Surrogate-model predictions

surrogate HSE06 hybrid DFT gives the Li-Nb pair (Li_{i}–Nb_{Hf}) in o-hafnium(IV) oxide (space group Pca21) (remark: shallow levels aren't counted) a transition level ε(−2/0) measured from the VBM of 5.42 eV. ML-predicted HSE06 hybrid DFT predicts that the Zr-Sn pair (Zr_{Ga}–Sn_{Ga}) in wurtzite gallium mononitride (remark: shallow levels aren't counted) has a transition level ε(0/+1) measured from the VBM of 3.16 eV.